{"compound": "Y3Ge4RuO15", "space_group": "P2/c", "method": "ML-HSE06 hybrid DFT", "heat of formation [eV per atom]": -2.27}
{"compound": "Ni3N2P3", "space_group": "No. 139", "method": "ML-r2SCAN meta-GGA", "heat of formation [eV per atom]": -0.30}
{"compound": "Ir–Ge–Te–Se glass (11 at.% Ir, 3 at.% Ge, 78 at.% Te and 8 at.% Se)", "method": "ML-r2SCAN+rVV10", "remark": "a learned potential made the glass", "energy of formation from the elements [eV per atom]": -0.01}
{"compound": "TcLiO3", "space_group": "No. 161", "method": "ML-r2SCAN meta-GGA", "K0 [GPa]": 152}
{"compound": "Mg2(NO3)(OH)3", "space_group": "P21", "method": "ML-r2SCAN+rVV10", "shear modulus of elasticity [GPa]": 23.2}
{"compound": "Sb", "space_group": "No. 166", "system": "isolated Ir solute atom", "method": "ML-r2SCAN+rVV10", "ΔH_sol (elemental solute reference) [eV]": 0.82}
{"compound": "Ta5N6(0001) on Sc2O2S(0001)", "method": "ML-r2SCAN+rVV10 with HSE06 band edges", "remark": "this method failed a lab check", "barrier height ΦBn [eV]": 0.45}
{"compound": "zircon-type VYO4", "system": "Mg-for-Y substitution", "method": "ML-r2SCAN with HSE06 band edges", "remark": "further charges may be stable", "(0/−1) defect level above the top of the valence band [eV]": 1.02}
{"compound": "Mo3Ga/Si(111), with Ge segregation", "method": "ML-r2SCAN with HSE06 band edges", "remark": "this method failed a lab check", "barrier height ΦBn [eV]": 0.48}
{"compound": "NaLiSn2Te3", "space_group": "I-4m2", "method": "ML-r2SCAN meta-GGA", "r2SCAN electronic dielectric constant": 17.4}
{"compound": "Mo3HoS4", "space_group": "No. 2", "method": "ML-r2SCAN meta-GGA", "heat of formation [eV per atom]": -1.20}
{"compound": "LaAsTe(001) on top of InGaAs2(100) [zincblende (110)]", "method": "ML-r2SCAN+rVV10 with HSE06 band edges", "valence band offset ΔEv (positive if lower in InGaAs2) [eV]": 0.20}
{"compound": "NbBi3O7", "space_group": "No. 63", "method": "ML-r2SCAN meta-GGA", "r2SCAN electronic dielectric constant": 6.76}
{"compound": "B–C glass (62 at.% B and 38 at.% C, 2.381 g/cc)", "method": "ML-r2SCAN+rVV10", "remark": "a learned potential made the glass", "energy of formation from the elements [eV per atom]": 0.33}
{"compound": "Si3O2Se", "space_group": "No. 164", "system": "(10-12)-oriented surface", "method": "ML-r2SCAN+rVV10", "workfunction [eV]": 4.57}
{"compound": "amorphous SiO2/HfO2 with an oxide layer of 75% Na and 25% Ga", "method": "ML-r2SCAN meta-GGA", "remark": "a learned potential made the glass; this method failed a lab check; the HfO2 is largely crystalline", "change in threshold voltage [V]": -1.212}
{"compound": "NpCuLiSe3", "space_group": "No. 63", "method": "ML-r2SCANh", "high-frequency dielectric constant ε∞": 7.40}
{"compound": "Y3NiSi3", "space_group": "Imm2", "method": "ML-HSE06 hybrid DFT", "estimated bandgap [eV]": 0.00}
{"compound": "amorphous B48Ca45Zr7 oxynitride with 52% N", "method": "ML-r2SCAN with HSE06's shift", "remark": "a learned potential made the glass; this method failed a lab check", "estimated E_Tauc [eV]": 4.01}
{"compound": "Ta2Ag", "space_group": "I4/mmm", "method": "ML-r2SCAN meta-GGA", "shear modulus of elasticity [GPa]": 63}
{"compound": "HfAlON glass (21.2 at.% Hf, 20.4 at.% Al, 29.2 at.% O and 29.2 at.% N)", "method": "ML-r2SCAN meta-GGA", "remark": "a learned potential made the glass", "static dielectric constant ε0": 17.3}
{"compound": "BiInSn2O7", "space_group": "C2", "method": "ML-r2SCAN meta-GGA", "mh [mₑ]": 2.34}
{"compound": "Ga–Sb–Te glass (15 at.% Ga, 19 at.% Sb and 66 at.% Te)", "method": "ML-r2SCAN+rVV10", "remark": "a learned potential made the glass", "material density [g/cm3]": 5.63}
{"compound": "Ir5Rh6Ni", "space_group": "No. 65", "method": "ML-r2SCAN meta-GGA", "estimated bandgap [eV]": 0.00}
{"compound": "Fm-3m K2SiF6(111) on Fm-3m Mg2Si(110)", "method": "ML-r2SCAN+rVV10", "remark": "this method failed a lab check", "work of separation W_sep [J/m2]": 0.23}
{"compound": "YRh5 on α-Ga2O3(0001)", "method": "ML-r2SCAN meta-GGA", "interfacial energy per unit area (γ_int) [J/m2]": -0.54}
{"compound": "Pa8Ge2C7", "space_group": "No. 164", "method": "ML-r2SCAN meta-GGA", "K0 [GPa]": 151}
{"compound": "Au2AgBa2", "space_group": "No. 12", "method": "ML-r2SCAN meta-GGA", "estimated bandgap [eV]": 0.00}
{"compound": "GeCo2O5S", "space_group": "No. 9", "method": "ML-r2SCANh", "high-frequency dielectric constant ε∞": 3.45}
{"compound": "AlMnYO5", "space_group": "No. 55", "method": "ML-r2SCAN+U", "heat of formation [eV per atom]": -3.07}
{"compound": "SnRu4Y5", "space_group": "No. 121", "method": "ML-r2SCAN meta-GGA", "estimated bandgap [eV]": 0.00}
{"compound": "a-Al0.7Ca0.3O1.35/GaN gate stack", "method": "ML-r2SCAN with hybrid band edges", "remark": "a learned potential made the glass; this method failed a lab check", "conduction band offset ΔEc (positive if lower in GaN) [eV]": 2.23}